Surrogate-model predictions

{"compound": "rhombohedral trifluoride-structured AlF₃(011̄2)–Sr(111) interface", "method": "ML-r2SCAN+rVV10", "remark": "this method failed a lab check: a work of adhesion's change between two substrates", "ideal work of separation (W_sep) [J m⁻²]": 0.9}
{"compound": "cubic SrF₂(110)/rhombohedral CuAlO₂(112̄0) interface", "method": "ML-r2SCAN+rVV10", "separation work [J m⁻²]": 0.96}